Estimates for ideal, clean interfaces

Task: estimate the ML-estimated r²SCAN+rVV10 result for cubic Li₂Te (110) covered by rhombohedral GaBO₃ (101̄1).
Answer: W_sep 0.9 J/m^2

Task: estimate the ML-estimated r²SCAN+rVV10 result for tetragonal AgGaSe₂ (110) covered by hexagonal Ti (101̄1) (remark: this method failed a lab check: work of separation).
Answer: W_sep 2.9 J/m^2

Q: What does ML-estimated r²SCAN+rVV10 give for tetragonal AgAuF₄ (112) covered by monoclinic YTaO₄ (010)?
A: The W_sep is 0.8 J/m^2.

Task: estimate the ML-estimated r²SCAN+rVV10 result for Pm-3m TiRu(110) on Fm-3m K2Pt(110) (remark: this method failed a lab check: work of separation).
Answer: W_sep 1.8 J/m^2

Q: What does ML-estimated r²SCAN+rVV10 give for cubic TiPtSn (110) covered by orthorhombic BaNb₂O₆ (010)?
A: The W_sep is 1.5 J/m^2.

Q: What does ML-estimated r²SCAN+rVV10 give for R-3 Pd20Te7(01-12) on I4/mmm TiAl3(001)?
A: The W_sep is 3.3 J/m^2.

Q: What does ML-estimated r²SCAN+rVV10 give for tetragonal ZrGeO₄ (001) covered by tetragonal Nb₅Si₃ (100) (remark: this method failed a lab check: work of separation)?
A: The W_sep is 1.8 J/m^2.

Q: What does ML-estimated r²SCAN+rVV10 give for tetragonal Ir₃Si (001) covered by cubic YZn (100)?
A: The W_sep is 5.3 J/m^2.